{"formula": "La6Pd5Si", "sg": "Cmmm", "xc": "ML-r2SCAN", "bulk modulus B [GPa]": 70}
{"formula": "Nd2MgPt2", "sg": "P4/mbm", "xc": "ML-r2SCAN", "bulk modulus B [GPa]": 89}
{"formula": "BeTe2", "sg": "P-421m", "xc": "ML-r2SCAN+rVV10", "bulk modulus B [GPa]": 36}
{"formula": "KEuS2", "sg": "R-3m", "xc": "ML-r2SCAN+rVV10", "bulk modulus B [GPa]": 40}
{"formula": "Ti6SiAs2", "sg": "P-62m", "xc": "ML-r2SCAN", "bulk modulus B [GPa]": 148}
{"formula": "RbBF4", "sg": "Cmcm", "xc": "ML-r2SCAN", "bulk modulus B [GPa]": 18}
{"formula": "Ti4MoRu3", "sg": "P4/mmm", "xc": "ML-r2SCAN", "bulk modulus B [GPa]": 216}
{"formula": "Ca2MnSn2O8", "sg": "C2/m", "xc": "ML-r2SCAN+U", "bulk modulus B [GPa]": 119}
{"formula": "La7Ga2Te2", "sg": "Imm2", "xc": "ML-r2SCAN", "bulk modulus B [GPa]": 44}
{"formula": "Sc13Ni2", "sg": "P-1", "xc": "ML-r2SCAN", "bulk modulus B [GPa]": 59}
{"formula": "Ti3V3Ga10Fe5", "sg": "Imma", "xc": "ML-r2SCAN", "bulk modulus B [GPa]": 129}
{"formula": "Li6MgCoSn4Au3", "sg": "R3", "xc": "ML-r2SCAN", "bulk modulus B [GPa]": 60}
{"formula": "KRb2NbO4", "sg": "P21", "xc": "ML-r2SCAN+rVV10", "bulk modulus B [GPa]": 29}
{"formula": "Sr8Mg", "sg": "I4/mmm", "xc": "ML-r2SCAN", "bulk modulus B [GPa]": 13}
{"formula": "LaTi5Y2", "sg": "P-4m2", "xc": "ML-r2SCAN", "bulk modulus B [GPa]": 60}
{"formula": "Pt9Al2Ge", "sg": "P6/mmm", "xc": "ML-r2SCAN", "bulk modulus B [GPa]": 235}
{"formula": "Pt2FeIn3(PO4)6", "sg": "P1", "xc": "ML-r2SCAN+U", "bulk modulus B [GPa]": 98}
{"formula": "Ti4AuC2As", "sg": "P-6m2", "xc": "ML-r2SCAN", "bulk modulus B [GPa]": 170}
{"formula": "Sr5Ni", "sg": "P4/mmm", "xc": "ML-r2SCAN", "bulk modulus B [GPa]": 16}
{"formula": "La5Ru2Bi", "sg": "I4/mcm", "xc": "ML-r2SCAN", "bulk modulus B [GPa]": 46}
{"formula": "TaMnIrAl", "sg": "F-43m", "xc": "ML-r2SCAN", "bulk modulus B [GPa]": 259}
{"formula": "Sr3Al4H8Pt3Rh3", "sg": "Pmm2", "xc": "ML-r2SCAN", "bulk modulus B [GPa]": 88}
{"formula": "TiNbSn", "sg": "P4/nmm", "xc": "ML-r2SCAN", "bulk modulus B [GPa]": 131}
{"formula": "MgNiIr2", "sg": "I-4m2", "xc": "ML-r2SCAN", "bulk modulus B [GPa]": 213}
{"formula": "Sr8Cu3NiPd4Au16", "sg": "Amm2", "xc": "ML-r2SCAN", "bulk modulus B [GPa]": 79}
{"formula": "Ti2HfAu", "sg": "P4/mmm", "xc": "ML-r2SCAN", "bulk modulus B [GPa]": 132}
{"formula": "Ti2FePd2", "sg": "P4/mbm", "xc": "ML-r2SCAN", "bulk modulus B [GPa]": 155}
{"formula": "Tb5Mg24", "sg": "I-43m", "xc": "ML-r2SCAN", "bulk modulus B [GPa]": 41}
{"formula": "La3Rh2CuNi3", "sg": "P-62m", "xc": "ML-r2SCAN", "bulk modulus B [GPa]": 100}
{"formula": "Li2BiGaS4", "sg": "Pmn21", "xc": "ML-r2SCAN", "bulk modulus B [GPa]": 34}
{"formula": "Mg2GeO3", "sg": "P-1", "xc": "ML-r2SCAN+U", "bulk modulus B [GPa]": 88}
{"formula": "Y5LiS8", "sg": "I-4", "xc": "ML-r2SCAN", "bulk modulus B [GPa]": 75}